Predictions of a model fitted to DFT for possibly hypothetical materials

Calculations on Ba2Sr6PdHf (Fm-3m, no. 225) with ML-DFT (r2SCAN) yield a plasma energy of 1.9 eV.
With ML-DFT (r2SCAN), we obtain for MgPt3In5 (C2/c, no. 15) an E_f of -0.6 eV/atom.
Calculations on Sr2Bi2O2Se3 (R3m, no. 160) with ML-r2SCAN+rVV10, quasi-harmonic to first order yield a mean linear thermal expansion coefficient at 300 K from r2SCAN of 13 ppm/°C.
Calculations on a Ti3Ir/3C-SiC(110) Schottky contact with ML-r2SCAN with HSE06 band edges (remark: this method failed a lab check) yield an electron Schottky barrier of 0.3 eV.
With ML-r2SCAN with HSE06's shift, we obtain for amorphous 38.9Sc2O3–61.1HfO2 (mol%) (remark: a learned potential made the glass; this method failed a lab check) a predicted Tauc optical gap of 5.4 eV.
With ML-DFT (r2SCAN), we obtain for InCoMoO6 (P312, no. 149) (temperature: 300) a κL (avg., isotopically pure, 300 K, r2SCAN-BTE) of 9 W m-1 K-1.
Calculations on a (110)-oriented Rh3Cu2V4 surface (I4/mmm, no. 139) with ML-DFT (r2SCAN) yield a specific surface energy of 2.2 J/m2.
With ML-r2SCAN+rVV10, we obtain for a (001)-oriented PdTe4 surface (P2/m, no. 10) a specific surface energy of 0.3 J/m2.
With ML-hybrid DFT (HSE06), we obtain for MnAlF5 (Immm) an electronic dielectric constant of 2.0.
With ML-DFT (r2SCAN), we obtain for MgRh3C (Pm-3m, no. 221) an electron-phonon resistivity at 300 K of 26 μΩ·cm.
Calculations on (Gd,Sr)Ox-inserted amorphous SiO2/HfO2 at a cation dose of 10.9×10¹⁴ cm⁻² (50% Gd, 50% Sr) with ML-DFT (r2SCAN) (remark: a learned potential made the glass; this method failed a lab check; the HfO2 is largely crystalline) yield a ΔVT of -0.86 V.
Calculations on amorphous 31.1Al2O3–48.5ZnO–20.5In2O3 (mol%) with ML-DFT (r2SCAN) (remark: a learned potential made the glass) yield an εs of 12.
With ML-DFT (r2SCAN), we obtain for a (103)-oriented Hf2InFe7Co4 surface (P4/mmm, no. 123) a work function of 4.3 eV.
Calculations on Ba3AlO4F (I4/mcm) with ML-DFT (r2SCAN) yield an electron effective mass of 1.2 m_0.
Calculations on Ba3Mn2O6 (I4/mmm, no. 139) with ML-r2SCAN+U (remark: without LO-TO splitting) yield a highest Γ-point phonon frequency of 504 1/cm.
Calculations on a-Sb29Ge47Se24 with ML-r2SCAN+rVV10 (remark: a learned potential made the glass) yield a ΔEf of 0.0 eV/atom.